Output of a DFT surrogate for materials that may not exist:

At the ML-r²SCAN+U level, BaLa14Ga7Mo8O45 [P21/c] shows an electron band mass of 4.4 mₑ.
According to ML-r²SCAN+rVV10, HgSeS3 [P3_1] has an electron band mass of 0.71 mₑ.
According to ML-r²SCAN, YSbCl2O11 [P2_1] has an electron band mass of 1.22 mₑ.
According to ML-r²SCAN, LiAg2CoF6 [P1] has an electron band mass of 31 mₑ.